1. KNd(CO₃)₂ (space group C2/c, #15): ML-r2SCAN shifted to the HSE06 gap zero-frequency electronic birefringence Δn(0) 0.120
2. Ta2Cd2Co3Te8Ru (space group Cc): ML-r2SCAN+rVV10 largest phonon band gap 13 1/cm